# A fitted model's guesses for materials that may not exist (not simulated directly)

When the (710) facet of barium calcium nickel nitride (Ba2Ca2Ni3N5) (C2/m, monoclinic) is calculated with ML-r2SCAN, the surface energy is 0.8 J/m².